Neural-network predictions for materials that may not exist

Compound; Space group; Theory; 633 nm reflectance [%]
Th3CoPd; C2/m; ML-r2SCAN; 66.3
Ba4Mg3Au; P4/mmm; ML-r2SCAN; 42.7
Zr4N; Pm-3m; ML-r2SCAN; 55.4
In1 Rh1 Y1 Zn1; F-43m; ML-r2SCAN; 53.9
Ti2Mn2ZnTePb; Cm; ML-r2SCAN; 50.1
Pd5 Si4 V1; P4/mmm; ML-r2SCAN; 55.0
Fe16 Mo3 Pu2 Ta3; R3m; ML-r2SCAN; 60.1
Y3Ru3Al; Cmcm; ML-r2SCAN; 56.8